IrO2 on AlGaN2(000-1) by ML-r²SCAN with HSE06 band edges (remark: this method failed a lab check) → n-type Schottky barrier height 3.12 eV